* LiCo2Rh (F-43m): ML-r²SCAN bulk elastic modulus 155 GPa
* LaSi2 (lanthanum disilicide) (I41/amd): ML-r²SCAN bulk elastic modulus 83 GPa
* (SiO2)0.446(HfO2)0.411(La2O3)0.143 glass: ML-r2SCAN+rVV10 (remark: a learned potential made the glass) dens. 5.87 g cm⁻³
* LiTa3O8(010) [C2/c]/ZnSe(110) [F-43m] stack: ML-r2SCAN+rVV10 (remark: this method failed a lab check) work of separation 0.47 J/m^2
* crystalline MoHf on amorphous Al2O3: ML-r²SCAN (remark: a learned potential made the glass; this method failed a lab check) Φm,eff 3.79 eV
* Sr2MgZn2O5 (C2/m), at 300 K: ML-r2SCAN+U lattice thermal conductivity κl in the absence of isotopic disorder 3.8 W/(m K)
* AgSb3S5(11-1) slab (C2/m), from the bulk band edges: ML-r²SCAN E_vac − E_VBM 4.92 eV
* P42/nmc HfO2(101) on Pnna GeAsSe(001): ML-r2SCAN+rVV10 with HSE06 band edges valence band lineup (film measured from the substrate) -1.56 eV
* AgV2Se4 (P3m1): ML-r²SCAN direction-averaged coefficient of linear thermal expansion (CLTE) at 300 K 15.8 ×10⁻⁶ K⁻¹
* CaNi4As3 (Pnma): ML-r²SCAN plasma frequency 3.01 eV
* LaNi2Pt2(101) slab (I4/mmm): ML-r²SCAN E_surf 1.58 J/m^2
* Rh(001) deposited on V-terminated SrVO3(001): ML-r2SCAN+rVV10 (remark: this method failed a lab check) work of separation 2.31 J/m^2
* NaCu2Se2 (P-3m1), neutral sodium vacancy defect, sodium chemical potential at its upper limit: ML-r²SCAN ΔEf 2.71 eV
* Ti3Se (I-4), neutral Se vacancy, Se-rich: ML-r²SCAN ΔEf 4.33 eV
* Ra6Sc2Al4O15 (C2): ML-HSE estimated band gap Eg 5.26 eV
* Ag5Sb38Se57 glass (at.%): ML-r2SCAN+rVV10 (remark: a learned potential made the glass) dens. 5.37 g cm⁻³
* Ti6Si2SeN5 (P1): ML-r2SCAN+rVV10 G 112 GPa
* Al6Pt2SeS8 (R3m), sulfur self-interstitial, growth conditions giving the lowest defect formation energy: ML-r2SCAN+rVV10 with HSE06 band edges (remark: further charges may be stable) midgap formation energy 1.96 eV
* Sm2YAg4BiS8 (C2): ML-HSE optical dielectric constant 7.56
* interface of K0.5Na0.5Ta0.5Sb0.5O3 with CaZrO3 (substrate: KTa0.75Nb0.25O3(001)): an ML model of a dielectric-dependent hybrid + spin-orbit coupling (remark: this method failed a lab check) conduction band lineup (second layer measured from the first layer) 1.25 eV
* Ba2DyTaO6(011) slab (P21/c): ML-r²SCAN (remark: 4f levels left out) E_vac − E_VBM 3.94 eV
* La2Sn2O7 (lanthanum stannate) (P-1), (010)-oriented surface, from the bulk band edges: ML-r²SCAN E_vac − E_VBM 6.50 eV
* DyNbO4 (I41/amd): ML-r2SCANh optical dielectric constant 3.66
* (BaO)0.86(ZnO)0.14 glass: ML-r2SCAN+rVV10 (remark: a learned potential made the glass) tensile modulus 38.9 GPa